Surrogate-model predictions

Compound  Symmetry  System  Functional  Remark  Result
monoclinic zirconium(IV) oxide  P2<sub>1</sub>/c  carbon on the oxygen site paired with arsenic on the zirconium site  ML-estimated HSE  -  binding energy (As<sub>Zr</sub><sup>+</sup> + C<sub>O</sub><sup>0</sup> ⇌ (As<sub>Zr</sub>–C<sub>O</sub>)<sup>+</sup>, energy cost of separating the pair) 2.87 eV
zinc blende SiGe  F-43m  oxygen on the silicon site paired with nitrogen on the germanium site, an ordered alloy  estimated HSE  shallow levels aren't counted  (+/0) thermodynamic transition level above the valence band edge 0.8 eV
4H-carborundum  -  interstitial nitrogen paired with platinum on the carbon site  estimated HSE  shallow levels aren't counted  (-/2-) thermodynamic transition level below the conduction band edge 0.12 eV
h-boron nitride  -  silicon on the boron site paired with lutetium on the boron site  estimated HSE  -  binding energy (p-type limit, E<sub>F</sub> = E<sub>v</sub>, energy cost of separating the pair) -0.31 eV
zircon-type hafnium(IV) silicate  -  interstitial chlorine paired with yttrium on the silicon site  surrogate HSE  shallow levels aren't counted  (2+/+) thermodynamic transition level above the valence band edge 0.41 eV
corundum (aluminum(III) oxide)  -  lithium on the aluminum site paired with lanthanum on the aluminum site  ML-estimated HSE  -  binding energy (neutral pair from neutral constituents, energy cost of separating the pair) 1.46 eV
monoclinic HfO2  P21/c  Cd on Hf's site next to Ti on Hf's site  ML-predicted HSE  shallow levels aren't counted  (2-/3-) thermodynamic transition level below the conduction band edge 1.38 eV
ZnS  F-43m  Zr migration by the interstitial mechanism, zinc-blende, charge 0  ML-r²SCAN  -  migration barrier 1.2 eV
zinc-blende GaAs  F-43m  F on As's site next to Mn on Ga's site  ML-HSE  -  binding energy (neutral pair from neutral constituents, energy cost of separating the pair) 1.46 eV
2H-tungsten(IV) sulfide  P6<sub>3</sub>/mmc  interstitial hydrogen paired with germanium on the tungsten site  surrogate HSE  -  binding energy (Ge<sub>W</sub><sup>2-</sup> + H<sub>i</sub><sup>+</sup> ⇌ (Ge<sub>W</sub>–H<sub>i</sub>)<sup>-</sup>, energy cost of separating the pair) 1.71 eV
TaN  P-6m2  Zn migration by the vacancy mechanism, WC-type, on N's site, paired with a vacancy of N  ML-r²SCAN  -  migration barrier 4.74 eV
germanium-I  -  interstitial chromium paired with interstitial carbon  estimated HSE  shallow levels aren't counted  (+/0) thermodynamic transition level above the valence band edge 0.32 eV
α-quartz silicon(IV) oxide  -  oxygen vacancy paired with beryllium on the silicon site  surrogate HSE  -  binding energy (Be<sub>Si</sub><sup>-</sup> + V<sub>O</sub><sup>2+</sup> ⇌ (Be<sub>Si</sub>–V<sub>O</sub>)<sup>+</sup>, energy cost of separating the pair) 4.19 eV
diamond cubic Si  Fd-3m  interstitial F next to interstitial vanadium (V, which isn't a vacancy)  surrogate HSE  shallow levels aren't counted  (+/0) thermodynamic transition level above the valence band edge 0.67 eV
wurtzite aluminium nitride  P6<sub>3</sub>mc  silicon on the nitrogen site paired with oxygen on the nitrogen site  ML-HSE  -  binding energy (O<sub>N</sub><sup>+</sup> + Si<sub>N</sub><sup>2+</sup> ⇌ (O<sub>N</sub>–Si<sub>N</sub>)<sup>3+</sup>, energy cost of separating the pair) -0.68 eV
hexagonal La2O3  P-3m1  Be on La's site next to Si on La's site  estimated HSE  -  binding energy (Be<sub>La</sub><sup>+</sup> + Si<sub>La</sub><sup>+</sup> ⇌ (Be<sub>La</sub>–Si<sub>La</sub>)<sup>2+</sup>, energy cost of separating the pair) 0.68 eV
wurtzite gallium mononitride  -  rhenium on the gallium site paired with manganese on the gallium site  ML-estimated HSE  -  binding energy (Mn<sub>Ga</sub><sup>-</sup> + Re<sub>Ga</sub><sup>+</sup> ⇌ (Mn<sub>Ga</sub>–Re<sub>Ga</sub>)<sup>0</sup>, energy cost of separating the pair) 0.94 eV
rhombohedral LaAlO3  R-3c  P on O's site next to Sc on La's site  surrogate HSE  -  binding energy (P<sub>O</sub><sup>3+</sup> + Sc<sub>La</sub><sup>0</sup> ⇌ (P<sub>O</sub>–Sc<sub>La</sub>)<sup>3+</sup>, energy cost of separating the pair) 1.03 eV
β-gallium sesquioxide  -  oxygen vacancy paired with arsenic on the oxygen site  estimated HSE  shallow levels aren't counted  (5+/3+) thermodynamic transition level above the valence band edge 1.06 eV
Cu (copper)  Fm-3m  V<sub>Cu</sub>-mediated F<sub>Cu</sub> diffusion, fcc  ML-estimated r²SCAN  -  migration barrier 0.75 eV
rutile GeO2  P42/mnm  Ba on Ge's site next to Se on O's site  surrogate HSE  -  binding energy (Ba<sub>Ge</sub><sup>2+</sup> + Se<sub>O</sub><sup>2+</sup> ⇌ (Ba<sub>Ge</sub>–Se<sub>O</sub>)<sup>4+</sup>, energy cost of separating the pair) 3.07 eV
cubic diamond (carbon)  -  interstitial manganese paired with beryllium on a lattice site  ML-estimated HSE  shallow levels aren't counted  (+/0) thermodynamic transition level above the valence band edge 2.5 eV
rutile SnO2  P42/mnm  Cl on O's site next to Ga on Sn's site  estimated HSE  -  binding energy (neutral pair from neutral constituents, energy cost of separating the pair) 3.28 eV
zinc blende ZnSe  F-43m  selenium vacancy paired with silicon on the selenium site  ML-HSE  shallow levels aren't counted  (0/2-) thermodynamic transition level above the valence band edge 1.98 eV
Cu<sub>2</sub>O (red copper oxide)  Pn-3m  interstitial carbon (C<sub>i</sub>) diffusion, cuprite, charge state +2  surrogate r²SCAN  -  migration barrier 1.06 eV
MoS<sub>2</sub> (moly disulfide)  P6<sub>3</sub>/mmc  interstitial tungsten (W<sub>i</sub>) diffusion, bulk 2H, charge state +4  ML-predicted r²SCAN  -  migration barrier 1.45 eV
C-type yttrium sesquioxide  -  interstitial copper paired with zinc on the yttrium site  ML-predicted HSE  -  binding energy (Zn<sub>Y</sub><sup>-</sup> + Cu<sub>i</sub><sup>+</sup> ⇌ (Zn<sub>Y</sub>–Cu<sub>i</sub>)<sup>0</sup>, energy cost of separating the pair) 1.03 eV
anatase TiO2  I41/amd  Lu on Ti's site next to Mg on Ti's site  ML-estimated HSE  -  binding energy (E<sub>F</sub> = E<sub>v</sub> + E<sub>g</sub>/2, energy cost of separating the pair) -0.2 eV
c-boron monoarsenide  -  titanium on the boron site paired with germanium on the boron site  surrogate HSE  -  binding energy (neutral pair from neutral constituents, energy cost of separating the pair) 0.06 eV
bromellite (beryllium monoxide)  -  lithium on the beryllium site paired with hafnium on the beryllium site  surrogate HSE  -  binding energy (Hf<sub>Be</sub><sup>+</sup> + Li<sub>Be</sub><sup>-</sup> ⇌ (Hf<sub>Be</sub>–Li<sub>Be</sub>)<sup>0</sup>, energy cost of separating the pair) 0.88 eV